ML estimates for materials that may not exist.

[ML-r²SCAN] Ag2F5Ti (P21/c): cohesive energy (E_coh) = 4.33 eV/atom
[ML-r²SCAN+rVV10] Al2BaCd4Sb2Te6 (C2): cohesive energy (E_coh) = 2.97 eV/atom
[ML-r²SCAN] B6CoZn (Cmce): cohesive energy (E_coh) = 5.33 eV/atom
[ML-r²SCAN+rVV10] Ag4As3Ge4PSe4 (I4mm): cohesive energy (E_coh) = 3.33 eV/atom
[ML-r²SCAN+rVV10] CdSb2I6 (P-31m): cohesive energy (E_coh) = 2.14 eV/atom
[ML-r²SCAN] Ge3Ir4La2Mn (P-4m2): cohesive energy (E_coh) = 5.96 eV/atom
[ML-r²SCAN] InNSr (P63/mmc): cohesive energy (E_coh) = 3.44 eV/atom
[ML-r²SCAN] Bi9Ca2Hg4La4Mg8Sn3 (P-4m2): cohesive energy (E_coh) = 2.79 eV/atom
[ML-r²SCAN+rVV10] AlBe2SbTe2 (Imm2): cohesive energy (E_coh) = 3.54 eV/atom
[ML-r²SCAN+rVV10] Na2Se4TiZn (I-42m): cohesive energy (E_coh) = 3.56 eV/atom
[ML-r²SCAN] Au3Sn4Sr2Zn (P-4m2): cohesive energy (E_coh) = 3.38 eV/atom
[ML-r²SCAN] YNi3Ga2 (Imma): cohesive energy (E_coh) = 4.52 eV/atom
[ML-r²SCAN] Nb3Sn8Tc (P4/mmm): cohesive energy (E_coh) = 4.30 eV/atom
[ML-r²SCAN] CaLi4O4Ru (Immm): cohesive energy (E_coh) = 4.59 eV/atom
[ML-r²SCAN] Co2EuSi2 (I4/mmm): cohesive energy (E_coh) = 4.81 eV/atom
[ML-r²SCAN] La4AuTa (C2/c): cohesive energy (E_coh) = 4.69 eV/atom
[ML-r²SCAN] K2MoAs2O9 (P21/c): cohesive energy (E_coh) = 4.58 eV/atom
[ML-r²SCAN] CuGa2Ni3 (P4/mmm): cohesive energy (E_coh) = 4.18 eV/atom
[ML-r²SCAN] Ag2Ba2CoGe9Pd10 (P-31m): cohesive energy (E_coh) = 4.20 eV/atom
[ML-r²SCAN+rVV10] La7Y7ScSe43 (Amm2): cohesive energy (E_coh) = 4.55 eV/atom
[ML-r²SCAN] B4Cr3Nb2 (P21/c): cohesive energy (E_coh) = 5.99 eV/atom
[ML-r²SCAN] Cu2MgPd5 (I4/mmm): cohesive energy (E_coh) = 4.02 eV/atom
[ML-r²SCAN] Mg3NiPd5Sr5 (Cmmm): cohesive energy (E_coh) = 3.26 eV/atom
[ML-r²SCAN] Li2S4Zn3 (P-42m): cohesive energy (E_coh) = 3.27 eV/atom